Neural-network predictions for known or invented materials (not simulated directly).

| Crystal | Symmetry | System | Functional | Remark | Result |
|---|---|---|---|---|---|
| Na2Al5SbTe10 | P-1 | - | ML-r2SCAN and HSE06 | - | ε_inf 6.6 |
| amorphous Co45Fe27B20Si8 | - | - | ML-r²SCAN | a learned potential made the glass; the modulus is about 15% above a fully relaxed glass's | Young's modulus (Y) 185 GPa |
| AuMnGaTe3 | Cm | - | ML-r2SCAN+rVV10 | - | direction-averaged phonon thermal conductivity of the isotopically pure crystal at 300 K from the Boltzmann transport equation with r2SCAN 1.0 W/m·K |
| strontium iron tantalum oxide SrFeTaO5 | No. 15 | Se dopant on a Ta site (Se_Ta), under the most favorable growth conditions for the defect | ML-r2SCAN with HSE06 band edges | further charges may be stable | formation energy ΔEf with the Fermi level at the center of the bandgap 1.6 eV |
| RbLaTiGeO6 | No. 156 | - | ML-r²SCAN | - | ε_inf 4.7 |
| NaTa6C3S6 | P-31m | - | ML-r²SCAN | - | shear modulus 38 GPa |
| chromium rhodium oxide CrRh3O6 | No. 146 | - | ML-r2SCAN+U | - | ε_inf 9 |
| glassy Si23Te24Se24S29 (at.%) | - | - | ML-r2SCAN with HSE06's shift | a learned potential made the glass; this method failed a lab check | predicted Tauc gap energy ET 1.3 eV |
| CrTi2S4 | C2/m | - | ML-r²SCAN | - | plasma energy 1.7 eV |
| amorphous Ge11W89 | - | - | ML-r2SCAN with HSE06's shift | a learned potential made the glass; this method failed a lab check | predicted Tauc gap energy ET 2.9 eV |
| barium strontium nickel oxide BaSr23Ni24O72 | No. 8 | - | ML-r2SCAN+U | - | bulk elastic modulus 96 GPa |
| hafnium rhenium nitride Hf2ReN2 | No. 139 | - | ML-r²SCAN | - | shear modulus 171 GPa |
| SiO2 | P3221 | B on Si's site | ML-r²SCAN | further charges may be stable | trap level Et − Ev (+/0) 0.5 eV |
| interface of β-(AlxGa1−x)2O3 (x = 0.625) with β-Ga2O3, pseudomorphic on β-Ga2O3(001) | - | - | an ML model of a dielectric-dependent hybrid + SOC | this method failed a lab check | hole barrier from β-Al1.25Ga0.75O3 into β-Ga2O3 -0.2 eV |
| glassy Al0.67Mg0.22Y0.11O0.96N0.29 | - | - | ML-r2SCAN+rVV10 | a learned potential made the glass | density (d) 3.3 g cm⁻³ |
| IrO2(110)/ML SnS2 | - | - | ML-r2SCAN+rVV10 | - | energy per unit area to separate the interface into unrelaxed slabs 0.4 J m-2 |
| Si(CN2)2 | No. 98 | - | ML-r²SCAN | without LO-TO splitting | highest phonon wavenumber at q = 0 (without LO–TO splitting) 2430 cm^-1 |
| C22H26N4O2S2 | No. 2 | - | ML-r2SCAN+rVV10 | - | hole eff. mass 8 m_0 |
| Ni3Si(110)/ScF3(100) interface | - | - | ML-r2SCAN+rVV10 with HSE06 band edges | this method failed a lab check | ΦBn 2.3 eV |
| Mg2Zr3CoIr21 | P4/mmm | - | ML-GGA-PBEsol | - | shear modulus 161 GPa |
| ordered AlAs0.25P0.75 | No. 31 | - | ML-r2SCANh | - | low-frequency dielectric constant 10 |
| interface of BiScO3 with SrHfO3, pseudomorphic on SrTiO3(001) | - | - | an ML model of a dielectric-dependent hybrid + SOC | this method failed a lab check | hole barrier from BiScO3 into SrHfO3 1.4 eV |
| Ir(100)/ML phosphorene | - | - | ML-r2SCAN+rVV10 with HSE06 band edges | this method failed a lab check | ΦBn 0.3 eV |
| glassy (La2O3)0.275(SiO2)0.551(Al2O3)0.174 | - | - | ML-r²SCAN | a learned potential made the glass | zero-frequency dielectric constant 12 |